Predictions of a model fitted to DFT for real and hypothetical materials (not calculations):

indium magnesium hafnium oxide glass (In$_{0.56}$Mg$_{0.27}$Hf$_{0.17}$O$_{1.45}$)
functional: ML-r2SCAN+rVV10
remark: a learned potential made the glass
Young's modulus: 118 GPa

WNi$_{4}$Pd$_{3}$ (space group I4/mmm, no. 139), (112) slab
functional: ML-r2SCAN meta-GGA
work function φ: 4.69 eV